Approximate values from a learned model (not first-principles results).

ML-r2SCAN run on Ba3SrPd (space group Pm-3m, no. 221) finished: interconnect figure of merit ρλ = 34.6 ×10⁻¹⁶ Ω m²
ML-r2SCAN run on Ir4Zn2TlSn (space group P4/mmm, no. 123) finished: interconnect figure of merit ρλ = 17.4 ×10⁻¹⁶ Ω m²
ML-r2SCAN run on La3Pd2Au4 (space group C2/m) finished: interconnect figure of merit ρλ = 17.1 ×10⁻¹⁶ Ω m²
ML-r2SCAN run on Hf2InP (space group Cmcm, no. 63) finished: interconnect figure of merit ρλ = 22.3 ×10⁻¹⁶ Ω m²
ML-r2SCAN run on InCu2Zn (space group P4/mmm, no. 123) finished: interconnect figure of merit ρλ = 10.1 ×10⁻¹⁶ Ω m²
ML-r2SCAN run on NbFe2NiSn3 (space group I-4m2, no. 119) finished: interconnect figure of merit ρλ = 27.8 ×10⁻¹⁶ Ω m²
ML-r2SCAN run on Y3Ni2PtMn3 (space group Pnnm, no. 58) finished: interconnect figure of merit ρλ = 27.8 ×10⁻¹⁶ Ω m²
ML-r2SCAN run on HfZn2Al6 (space group C2/m) finished: interconnect figure of merit ρλ = 12.8 ×10⁻¹⁶ Ω m²
ML-r2SCAN run on YScTi4Pt16 (space group Imm2) finished: interconnect figure of merit ρλ = 34.2 ×10⁻¹⁶ Ω m²
ML-r2SCAN+rVV10 run on body-centered cubic P finished: interconnect figure of merit ρλ = 6.5 ×10⁻¹⁶ Ω m²
ML-r2SCAN run on Sc2Ni5Sn (space group Pbam) finished: interconnect figure of merit ρλ = 19.4 ×10⁻¹⁶ Ω m²
ML-r2SCAN run on Sr3Ga2Si3 (space group Cmcm) finished: interconnect figure of merit ρλ = 34.6 ×10⁻¹⁶ Ω m²
ML-r2SCAN run on Ba2Al3Sn (space group Pmm2) finished: interconnect figure of merit ρλ = 36.6 ×10⁻¹⁶ Ω m²
ML-r2SCAN run on ScIrGa3 (space group Pm-3m, no. 221) finished: interconnect figure of merit ρλ = 21.4 ×10⁻¹⁶ Ω m²
ML-r2SCAN run on Ti6Sn3As2Ir (space group Fm-3, no. 202) finished: interconnect figure of merit ρλ = 28.3 ×10⁻¹⁶ Ω m²
ML-r2SCAN run on MnGaAl2 (space group I4/mmm, no. 139) finished: interconnect figure of merit ρλ = 18.2 ×10⁻¹⁶ Ω m²
ML-r2SCAN+rVV10 run on La4Bi4O3S8F (space group I-42m, no. 121) finished: interconnect figure of merit ρλ = 37.5 ×10⁻¹⁶ Ω m²
ML-r2SCAN run on ZnFe3Pt16Rh2 (space group P4mm) finished: interconnect figure of merit ρλ = 11.0 ×10⁻¹⁶ Ω m²
ML-r2SCAN run on SrRh4Zn8 (space group P1, no. 1) finished: interconnect figure of merit ρλ = 18.5 ×10⁻¹⁶ Ω m²
ML-r2SCAN run on Pd2Se (space group I4/mmm) finished: interconnect figure of merit ρλ = 9.1 ×10⁻¹⁶ Ω m²
ML-r2SCAN run on Eu7Mg (space group Fm-3m, no. 225) finished: interconnect figure of merit ρλ = 49.0 ×10⁻¹⁶ Ω m²
ML-r2SCAN run on BaScSn2In (space group I-4m2, no. 119) finished: interconnect figure of merit ρλ = 48.2 ×10⁻¹⁶ Ω m²
ML-r2SCAN run on MgIn3Ga3 (space group R-3, no. 148) finished: interconnect figure of merit ρλ = 10.2 ×10⁻¹⁶ Ω m²
ML-r2SCAN run on Hf4Sc15U3P14 (space group Pm) finished: interconnect figure of merit ρλ = 42.2 ×10⁻¹⁶ Ω m²